Rb3B4SbS10 has an ML-estimated index of refraction that is 2.1. S3Te has an ML-estimated index of refraction that is 2.8.